A fitted model's guesses for real and hypothetical materials (not calculations):

When Na1 P2 S6 Y1 (C2, no. 5) is calculated with ML-DFT (r2SCAN), the mean electron effective mass is 1.3 electron masses.

When Ni on Zn's site in ZnGa2GeN4 (I-42m) is calculated with ML-hybrid DFT (HSE06) (remark: further charges may be stable), the transition level above valence band (+1/0) is 0.7 eV.

We ran ML-DFT (r2SCAN) on a cesium stannate(100) slab (Cmc2_1, no. 36) and found that its ionization potential is 3.6 eV.

When an O9 Rb2 Sn3 Ti1(0001) slab (P6_3/m, no. 176) is calculated with ML-DFT (r2SCAN), the ionization potential is 4.2 eV.